Estimates, from a fitted model

For each compound: ML-estimated volume per atom V₀ [Å³ per atom]; ML-estimated Debye temperature [K]; ML-estimated formation enthalpy [eV per atom]; ML-estimated shear modulus [GPa]; ML-estimated bulk modulus [GPa]
Mn2SbGaS5: 21, 259, -0.78, 22, 39
Cs3As6O13: 19.3, 207, -1.6, 12, 21
VNa3Se4: 25, 173, -1.0, 7.3, 23
ReCoC19Se2N4O4: 17.7, 250, 0.08, 10, 19
CaZnSbCl: 26, 215, -1.3, 14, 41
GeI3 [P6_3/m]: 42, 99.8, -0.32, 5.0, 9
Sn5Be2Mn3As10: 22, 265, -0.19, 30, 61
Na16Se3N6O8: 16.2, 323, -1.0, 17, 30
Er2CuSc4O10: 11.6, 503, -3.5, 74, 170
Tl3H20C14N4Cl2O12: 11.2, 235, -0.50, 7.7, 15
TaSm3Se3O4: 18.2, 291, -2.9, 47, 90
MnLiC3N3O: 14.8, 323, -0.42, 15, 34
Ni2Al5La: 17.2, 473, -0.57, 62, 100
Ag2Al7Yb3: 19.6, 319, -0.40, 48, 80
SnZn2Ti [Fm-3m]: 16.9, 329, -0.29, 51, 90
FO5SrTeV [Pbca]: 14.5, 322, -2.4, 28, 57
Ni2YSrTe6: 27, 189, -0.9, 20, 45
ZnCeI4: 39, 125, -1.4, 8, 17
SnPt4Gd [F-43m]: 18.0, 222, -0.8, 59, 180
Na0.75Li0.25AsSe2: 25, 190, -0.61, 12, 23
KSe: 35, 188, -1.1, 9, 18
NaHoH2Sn2SO9: 12.1, 379, -2.0, 35, 74
Cu2Al4Nb7Ba14: 35, 141, -0.03, 10, 22
MnNa7N4 [P4_2/nmc]: 15.0, 402, -0.26, 26, 50
ErP2: 19.3, 356, -1.2, 57, 90
Cu2B5H5C2SO5: 10.7, 391, -1.2, 21, 35
Mg4SiS6: 19.8, 410, -1.5, 31, 58
TeFeCl6: 27, 169, -0.8, 7.6, 13
Fe2H5C3N2Se2Cl5: 17.0, 207, -0.38, 8, 15
Mo0.2S0.8O2: 15.4, 247, -1.3, 11, 15
SrKH6N3: 12.1, 334, -0.49, 15, 23
ZnKAsO4: 15.8, 311, -1.9, 20, 40